Formula  Symmetry  Method  Remark  Result
hexagonal Si3N4(10-10) with a rhombohedral Pt2Te3(0001) overlayer  -  ML-r2SCAN+rVV10  this method failed a lab check  interface separation energy 0.71 J/m2
SiGe3Mo7PbO29  C2/c  ML-r2SCAN meta-GGA  -  effective mass of a hole (m*h) 8.4 m_0